ordered Cs0.5Li0.5F (space group I4/mcm, no. 140) by ML-r2SCAN → effective hole mass 4 m0
V2HCNO (space group P-1, no. 2) by ML-HSE06 → predicted band gap 0.3 eV
amorphous SnO$_2$–In$_2$O$_3$–Al$_2$O$_3$ (81.7 mol% SnO$_2$, 13.6 mol% In$_2$O$_3$, 4.7 mol% Al$_2$O$_3$) by ML-r²SCAN+rVV10 (remark: a learned potential made the glass) → E_form -1.9 eV atom⁻¹
Pa-3 RuTe2(100)/P42/mnm SnO2(110) heterojunction by ML-r²SCAN+rVV10 with HSE06 band edges → valence band offset E_v(RuTe2) − E_v(SnO2) 2.1 eV
ErPt3 on top of 3C-SiC(001) by ML-r²SCAN with HSE06 band edges (remark: this method failed a lab check; 4f levels left out) → electron injection barrier 0.7 eV
AgRbS4Sc2 (space group Cmcm, no. 63) by ML-r²SCAN+rVV10 → effective hole mass 0.7 m0
Ca3MoO5 (space group Pnma) by ML-HSE06 → predicted band gap 1.7 eV
a-Fe34Co33B33 by ML-r2SCAN (remark: a learned potential made the glass) → mass per unit volume 7.5 g/cm^3
β-Ca3N2 (0001), from the bulk band edges by ML-r2SCAN → IP 2.5 eV
La2Ge3S6 (space group P2/c) by ML-r²SCAN+rVV10 (remark: without LO-TO splitting) → top zone-centre optical mode 359 cm^-1
non-crystalline (ZrO2)0.646(Sc2O3)0.22(SnO2)0.134 by ML-r²SCAN with HSE06's shift (remark: a learned potential made the glass; this method failed a lab check) → predicted band gap energy by the Tauc method 4.9 eV
P63/mmc Ti(0001) contact on I4/mmm Bi2O2Te(101) by ML-r²SCAN+rVV10 with HSE06 band edges (remark: this method failed a lab check) → electron injection barrier -0.7 eV
Al7Ge12Sc2Ta28 (space group I-4, no. 82) by ML-PBEsol → predicted band gap 0.0 eV
CaPtF6 (space group R-3), (0001) surface by ML-r2SCAN → IP 8.2 eV
Ti2HgN (space group P63/mmc) by ML-r2SCAN → electron-phonon resistivity at 300 K 20 μΩ·cm
non-crystalline Si81B10N9 (at.%, mass density 2.330 g cm⁻³) by ML-r²SCAN+rVV10 (remark: a learned potential made the glass) → E_form 0.1 eV atom⁻¹
AsBaNi4 (space group P6/mmm, no. 191) by ML-r2SCAN → shear elastic modulus 39 GPa
AcO6PdRu (space group P-31c, no. 163) by ML-r2SCAN → average electron effective mass 6 m0
Al0.9Nd0.1O0.91N0.39–4H-SiC interface by ML-r²SCAN with hybrid band edges (remark: a learned potential made the glass; this method failed a lab check; 4f levels left out) → conduction band offset (Al0.9Nd0.1O0.91N0.39 relative to 4H-SiC) 0.7 eV
GePt2Y (space group Cmcm, no. 63) by ML-r2SCAN (remark: without LO-TO splitting) → top zone-centre optical mode 235 cm^-1
monolayer MoSi2N4 on a TiN(110) electrode by ML-r²SCAN+rVV10 with HSE06 band edges (remark: this method failed a lab check) → electron injection barrier -0.1 eV
monolayer α-In2Se3 (tetrahedral In down) on a HfSiS electrode by ML-r²SCAN+rVV10 → unrelaxed W_sep 0.3 J/m^2
O3PtSr2 (space group Immm, no. 71) by ML-HSE06 → predicted band gap 1.9 eV
Cr3Se4 homobilayer by ML-r²SCAN+rVV10 (remark: this method failed a lab check) → interlayer separation energy 0.37 J/m^2
Cu with Re in solid solution (850 K) by ML-r2SCAN → free energy of solute segregation to grain boundaries -0.3 eV
ZnTe/Al0.1875Ga0.8125As0.6875Sb0.3125 heterojunction, pseudomorphic on InP(001) by ML-HSE06 + SOC (remark: this method failed a lab check) → conduction band offset E_c(Al0.1875Ga0.8125As0.6875Sb0.3125) − E_c(ZnTe) -0.9 eV
amorphous Hf76Sr12Cu12 oxide by ML-r2SCAN (remark: a learned potential made the glass) → static dielectric constant ε_0 18
Hf0.8Al0.2O1.9–InGaAs2 interface by ML-r²SCAN with hybrid band edges (remark: a learned potential made the glass; this method failed a lab check) → conduction band offset (Hf0.8Al0.2O1.9 relative to InGaAs2) 3.0 eV
AgGaSe2 (space group I-42d, no. 122) by ML-r²SCANh → static dielectric constant κ 10
Hg5BaS6 (space group P31m), (10-10) surface by ML-r2SCAN → surface energy γ 0.2 J/m^2
P42/mnm RuO2(100)/P63/mmc WSe2(0001) interface by ML-r²SCAN+rVV10 (remark: this method failed a lab check) → work of interfacial separation 0.4 J/m^2
CuIn5La (space group P4/mmm, no. 123) by ML-r2SCAN → plasma energy ħω_p 5.6 eV